| Crystal | Symmetry | Functional | Compression modulus [GPa] |
|---|---|---|---|
| KLiS | #129 | ML-r2SCAN | 29.5 |
| SrMn₃Rh₄ | #47 | ML-r2SCAN | 123 |
| Gd5Os3O12 | P-62m | ML-r2SCAN | 176 |
| Zr4Ti2Mo3C9 | P42/mmc | ML-r2SCAN | 269 |
| Mg₅Al₅Pt₄ | #123 | ML-r2SCAN | 100 |
| BaSbS₂F | #31 | ML-r²SCAN+rVV10 | 34.2 |
| La₃Y₁₂Sc | #123 | ML-r2SCAN | 35.4 |
| CuPt₂RhO₆ | #12 | ML-r2SCAN | 89 |
| Sc₂ZnGe₂ | #12 | ML-r2SCAN | 93 |
| MgSc₂Te₄ | #74 | ML-r²SCAN+rVV10 | 48.2 |
| Y₄SbO₃ | #194 | ML-r²SCAN+rVV10 | 119 |
| KNi₂S₂ | #139 | ML-r2SCAN | 52 |